# Machine-learning estimates for materials that may not exist

## VRh3 on CdTe(110)
ML-DFT-r2SCAN results
interface energy: 1.04 J m⁻²

## interface between BeAu and 3C-SiC(110)
ML-DFT-r2SCAN results
interface energy: 1.84 J m⁻²

## interface between Nb₃Te and 3C-SiC(001)
ML-DFT-r2SCAN results
interface energy: 1.81 J m⁻²

## interface between Ni₂In₃ and GaP(001)
ML-DFT-r2SCAN results
interface energy: 0.96 J m⁻²

## interface between LaPd₅ and Si(111)
ML-DFT-r2SCAN results
interface energy: -1.23 J m⁻²

## interface between ScSi and AlN(101̄0)
ML-DFT-r2SCAN results
interface energy: 1.79 J m⁻²

## interface between Mg and Ga₂AsSb(110)
ML-DFT-r2SCAN results
interface energy: -0.14 J m⁻²

## Cr3Ga on BP(110)
ML-DFT-r2SCAN results
interface energy: 2.20 J m⁻²